{"formula": "amorphous Er2Zr2O7 on SiGe", "xc": "ML-r²SCAN with hybrid band edges", "remark": "a learned potential made the glass; this method failed a lab check; 4f levels left out", "conduction-band offset ΔEc (insulator relative to the semiconductor) [eV]": 1.9}
{"formula": "amorphous Sr0.8In0.2O1.1 on 3C-SiC", "xc": "ML-r²SCAN with hybrid band edges", "remark": "a learned potential made the glass; this method failed a lab check", "conduction-band offset ΔEc (insulator relative to the semiconductor) [eV]": 1.3}
{"formula": "a-Si0.8Zr0.2O2/Si heterojunction", "xc": "ML-r²SCAN with hybrid band edges", "remark": "a learned potential made the glass; this method failed a lab check", "conduction-band offset ΔEc (insulator relative to the semiconductor) [eV]": 2.6}
{"formula": "amorphous Al0.6Ta0.4O1.9 on GaSb", "xc": "ML-r²SCAN with hybrid band edges", "remark": "a learned potential made the glass; this method failed a lab check", "conduction-band offset ΔEc (insulator relative to the semiconductor) [eV]": 1.9}